Estimated by a model fitted to DFT

According to surrogate HSE06, the F_{N}-Mnᵢ associate in GaN (gallium(III) nitride) has a binding energy (positive if they attract) (between neutral defects) of 1 eV. At the surrogate r²SCAN level, Co hopping between interstitial positions in θ-aluminum oxide (doubly positive) shows a migration barrier of 0.44 eV. At the surrogate r²SCAN level, Cr hopping between interstitial positions in rutile germania (net charge 0) shows a migration barrier of 1.12 eV. According to ML-estimated HSE06, the Cd_{Si}-P_{Si} associate in alpha-quartz silicon dioxide has a binding energy (positive if they attract) (Cd_Si(-2) + P_Si(+1) → Cd_Si–P_Si(-1)) of 2.48 eV. According to estimated HSE06, the O_{Si}-S_{Ge} associate in zinc-blende Si₀.₅Ge₀.₅ (ordered arrangement of the alloy atoms) (remark: shallow levels aren't counted) has a transition level above valence band (0/-1) of 1.04 eV. At the ML-estimated HSE06 level, the C_{Si}-Zn_{Si} associate in 4H-silicon carbide [P6₃mc] shows a binding energy (positive if they attract) (C_Si(0) + Zn_Si(-1) → C_Si–Zn_Si(-1)) of 0.33 eV. According to estimated HSE06, the Al_{In}-Li_{In} associate in InGaZnO₄ (IGZO) [P2/m] (ordered arrangement of the alloy atoms) has a binding energy (positive if they attract) (between neutral defects) of 0.33 eV. At the surrogate HSE06 level, the P_{O}-Hᵢ associate in monoclinic zirconium dioxide [P2₁/c] (remark: shallow levels aren't counted) shows a transition level above valence band (+6/+4) of 1.99 eV. According to estimated r²SCAN, W hopping between interstitial positions in garnet Y₃Al₅O₁₂ (triply positive) has a migration barrier of 1.46 eV. At the ML-estimated HSE06 level, the Fe_{Al}-Nᵢ associate in AlN (aluminum nitride) (remark: shallow levels aren't counted) shows a transition level above valence band (+1/0) of 1.72 eV. At the ML-estimated HSE06 level, the Ga_{Mg}-Cᵢ associate in MgO (magnesia) shows a binding energy (positive if they attract) (Ga_Mg(+1) + C_i(-2) → Ga_Mg–C_i(-1)) of 2 eV. At the surrogate HSE06 level, the F_{O}-Si_{Zr} associate in ordered Hf₀.₅Zr₀.₅O₂ [Pc] (ordered arrangement of the alloy atoms) (remark: shallow levels aren't counted) shows a transition level above valence band (-3/-5) of 5.43 eV. At the surrogate HSE06 level, the K_{Si}-Oᵢ associate in beta-silicon nitride (remark: shallow levels aren't counted) shows a transition level below conduction band (-2/-3) of 2.8 eV. At the ML-estimated HSE06 level, the Br_{N}-Sn_{B} associate in h-boron nitride [P6₃/mmc] shows a binding energy (positive if they attract) (between neutral defects) of 2.21 eV. At the ML-estimated HSE06 level, Ni on Zn's site next to interstitial H in wurtzite ZnO [P63mc] shows a binding energy (positive if they attract) (between neutral defects) of 0.28 eV. According to ML-predicted HSE06, the F_{O}-In_{Be} associate in wurtzite beryllia (remark: shallow levels aren't counted) has a transition level above valence band (-2/-4) of 9.28 eV. At the surrogate HSE06 level, the Al_{In}-Cu_{In} associate in cubic indium(III) oxide (remark: shallow levels aren't counted) shows a transition level above valence band (0/-1) of 1.36 eV. According to surrogate HSE06, As on P's site next to Mn on Ga's site in zinc-blende GaP [F-43m] has a binding energy (positive if they attract) (between neutral defects) of 0.28 eV. At the ML-HSE06 level, the Al_{Zn}-Nᵢ associate in ZnSe (zinc(II) selenide) shows a binding energy (positive if they attract) (Fermi level at the valence band's top) of -0.18 eV. According to surrogate HSE06, Ga migration by the vacancy mechanism in Ge [Fd-3m] (diamond-cubic, on Ge's site, paired with a vacancy of Ge, charge -1) has a migration barrier of 0.98 eV. At the estimated HSE06 level, the Ta_{Ga}-Liᵢ associate in beta-gallium(III) oxide [C2/m] (remark: shallow levels aren't counted) shows a transition level above valence band (+3/+2) of 2.97 eV. At the ML-estimated HSE06 level, the Bi_{C}-O_{C} associate in C (carbon) [Fd-3m] shows a binding energy (positive if they attract) (Bi_C(0) + O_C(0) → Bi_C–O_C(0)) of 5.08 eV. At the estimated HSE06 level, the Zr_{La}-Naᵢ associate in hexagonal lanthana shows a binding energy (positive if they attract) (Zr_La(-1) + Na_i(+1) → Zr_La–Na_i(0)) of 0.48 eV. According to surrogate HSE06, the Ba_{Hf}-Hf_{O} associate in monoclinic hafnia [P2₁/c] (remark: shallow levels aren't counted) has a transition level above valence band (+5/+4) of 0.54 eV. At the ML-HSE06 level, the Al_{Ca}-Li_{Ca} associate in CaF₂ (calcium fluoride) [Fm-3m] shows a binding energy (positive if they attract) (between neutral defects) of 7.78 eV. At the ML-HSE06 level, vanadium hopping between interstitial positions in rhombohedral yttrium oxyfluoride (doubly positive) shows a migration barrier of 2.22 eV. At the ML-HSE06 level, the Ga_{Ti}-Niᵢ associate in anatase (titania) shows a binding energy (positive if they attract) (Ga_Ti(0) + Ni_i(+2) → Ga_Ti–Ni_i(+2)) of 0.35 eV. At the estimated HSE06 level, Be on Si's site next to K on Si's site in diamond cubic Si [Fd-3m] (remark: shallow levels aren't counted) shows a transition level above valence band (0/-1) of 0.68 eV. At the estimated HSE06 level, the O_{N}-S_{N} associate in sinoite (disilicon dinitride oxide) shows a binding energy (positive if they attract) (between neutral defects) of 2.38 eV. At the estimated HSE06 level, the Mg_{Sn}-Liᵢ associate in alpha-stannous oxide shows a binding energy (positive if they attract) (Fermi level at the valence band's top) of 0.17 eV. According to surrogate r²SCAN, the Ti–vacancy pair moving on the B sublattice in zinc-blende boron arsenide (net charge 0) has a migration barrier of 3.96 eV. At the surrogate HSE06 level, the Se_{S}-Feᵢ associate in 2H-molybdenum disulphide shows a binding energy (positive if they attract) (Se_S(0) + Fe_i(+2) → Se_S–Fe_i(+2)) of -0.03 eV.